ML estimates for possibly hypothetical materials (not calculations)

[ML-PBEsol+U] Hf4 Ir1 O9 Si2 in P1, no. 1: static relative permittivity = 17.4
[ML-r2SCAN] Ba2CaTeO6 in Fm-3m: direction-averaged coefficient of linear thermal expansion (CLTE) at 300 K = 10.3 ppm/°C
[ML-PBEsol+U] Nb1 O4 V1 in I4₁md, no. 109: optical permittivity ε_opt = 7.40
[ML-r2SCAN] Ge5F6 in C2/m, (20-1) surface: valence band maximum below the vacuum level = 5.91 eV
[ML-r2SCAN] N1 Sc3 Zn1(111) in Pm-3m, no. 221: surface formation energy = 1.95 J m-2
[ML-r2SCAN+rVV10] amorphous Si₀.₇₁B₀.₁₈Ti₀.₁₁Ox (remark: a learned potential made the glass): density (d) = 2.25 g cm⁻³
[ML-r2SCAN] Al2 Ni9 V1 in P4/mmm, no. 123: bulk modulus B = 216 GPa
[ML-DD-RSH-CAM] C18H6F6N2O4 in P21/c, F vacancy (remark: further charges may be stable): transition level ε(0/1-) measured from the VBM = 3.95 eV